{"compound": "LuSnBi", "space_group": "P4/nmm", "system": "(112) surface", "method": "ML-r²SCAN+rVV10", "work function φ [eV]": 4.1}